Neural-network predictions for known or invented materials (not calculations):

ML-HSE06+SOC gives GaAs0.8125Sb0.1875/AlAs0.875P0.125 on GaAs(001) (remark: this method failed a lab check) a valence band offset ΔE<sub>v</sub> (positive if lower in AlAs<sub>0.875</sub>P<sub>0.125</sub>) of 1.0 eV. ML-HSE06+SOC predicts that the InAs/In<sub>0.375</sub>Al<sub>0.625</sub>As<sub>0.6875</sub>P<sub>0.3125</sub> interface (substrate: In<sub>0.25</sub>Ga<sub>0.75</sub>As(001)) (remark: this method failed a lab check) has a valence band offset ΔE<sub>v</sub> (positive if lower in In<sub>0.375</sub>Al<sub>0.625</sub>As<sub>0.6875</sub>P<sub>0.3125</sub>) of 0.7 eV. ML-HSE06+SOC predicts that In0.375Al0.625As0.625P0.375/In0.9375Al0.0625As0.3125P0.6875 on GaAs(110) (remark: this method failed a lab check) has a valence band offset ΔE<sub>v</sub> (positive if lower in In<sub>0.9375</sub>Al<sub>0.0625</sub>As<sub>0.3125</sub>P<sub>0.6875</sub>) of -0.3 eV. ML-HSE06+SOC predicts that the In<sub>0.4375</sub>Ga<sub>0.5625</sub>As<sub>0.9375</sub>Sb<sub>0.0625</sub>/SiGe (59.375% Ge) interface (substrate: GaAs(110)) (remark: this method failed a lab check) has a valence band offset ΔE<sub>v</sub> (positive if lower in Si<sub>0.40625</sub>Ge<sub>0.59375</sub>) of 0.0 eV.